Properties predicted by machine learning for real and hypothetical materials (not simulated directly)

Within ML-r²SCAN, SrNd2In2O7 (P42/mnm) is found to have a phonon contribution to the Helmholtz free energy (T = 600 K) of -90 meV per atom. Within ML-r²SCAN, ZrV6Ge6 (P6/mmm) is found to have a TD derived from the average phonon frequency of 409 K.